Estimated by a model fitted to DFT

tetragonal V3B2(100) on top of cubic RbGeI3(100); ML-estimated r²SCAN+rVV10 (remark: this method failed a lab check: work of separation); work of separation 2.04 J/m²
Fddd Ag2SeO4(011) on Pnma LaInO3(100); ML-estimated r²SCAN+rVV10; work of separation 1.26 J/m²
orthorhombic SrNbO3(100) on top of orthorhombic V2MoO8(010); ML-estimated r²SCAN+rVV10 (remark: this method failed a lab check: work of separation); work of separation 3.08 J/m²
rhombohedral LaAlO3(01-12) on top of cubic OsSi(100); ML-estimated r²SCAN+rVV10; work of separation 1.58 J/m²
R-3 Mo3Te4(11-20) on Pm-3m HfRu(100); ML-estimated r²SCAN+rVV10; work of separation 2.3 J/m²
orthorhombic V6Si5(011) on top of orthorhombic PtGe(101); ML-estimated r²SCAN+rVV10; work of separation 3.16 J/m²
orthorhombic perovskite NaMgF3(010) on top of pyroxene-type BiGaO3(001); ML-estimated r²SCAN+rVV10; work of separation 0.98 J/m²
hexagonal Cr2AlC(10-10) on top of fcc Ag(100); ML-estimated r²SCAN+rVV10; work of separation 1.58 J/m²
Fm-3m Al(111) on R-3m SrNiF6(11-20); ML-estimated r²SCAN+rVV10 (remark: this method failed a lab check: work of separation); work of separation 3.39 J/m²
Im-3m W(100) on P-62m Pd2Ge(10-10); ML-estimated r²SCAN+rVV10; work of separation 4.28 J/m²
cubic Pd13Te3(100) on top of tetragonal MgF2(100); ML-estimated r²SCAN+rVV10 (remark: this method failed a lab check: work of separation); work of separation 0.46 J/m²
hexagonal WN(10-12) on top of L12 HfIr3(111); ML-estimated r²SCAN+rVV10; work of separation 5.65 J/m²
tetragonal CuAl2(101) on top of orthorhombic Sr2Sn(001); ML-estimated r²SCAN+rVV10 (remark: this method failed a lab check: work of separation); work of separation 1.57 J/m²
Pm-3m LaZn(100) on Cmcm NiB(110); ML-estimated r²SCAN+rVV10; work of separation 3.3 J/m²
P4/mmm FePt(001) on Fm-3m CaF2(111); ML-estimated r²SCAN+rVV10 (remark: this method failed a lab check: work of separation); work of separation 0.69 J/m²
tetragonal Pd4Se(100) on top of CsCl-type TbZn(110); ML-estimated r²SCAN+rVV10; work of separation 3.69 J/m²
tetragonal TaMoN(001) on top of tetragonal Sn(110); ML-estimated r²SCAN+rVV10; work of separation 1.31 J/m²
C15 HfMo2(110) on top of hexagonal Ti2InN(0001); ML-estimated r²SCAN+rVV10; work of separation 4.35 J/m²
orthorhombic LaAsTe(100) on top of rhombohedral Bi2Se3(0001); ML-estimated r²SCAN+rVV10; work of separation 0.54 J/m²
tetragonal Ti5Si4(100) on top of rhombohedral NaLuS2(0001); ML-estimated r²SCAN+rVV10 (remark: this method failed a lab check: work of separation); work of separation 0.67 J/m²
CoAl(110)/Na2O(111) (antifluorite structure); ML-estimated r²SCAN+rVV10 (remark: this method failed a lab check: a work of adhesion's change between two substrates); work of separation 0.6 J/m²
hexagonal LaGa2(0001) on top of D0a TaNi3(001); ML-estimated r²SCAN+rVV10; work of separation 3.59 J/m²
hexagonal PdTe(10-10) on top of cubic BaZrO3(100); ML-estimated r²SCAN+rVV10 (remark: this method failed a lab check: work of separation); work of separation 0.53 J/m²
hexagonal ZrB2(10-11) on top of D0a TaNi3(001); ML-estimated r²SCAN+rVV10; work of separation 4.1 J/m²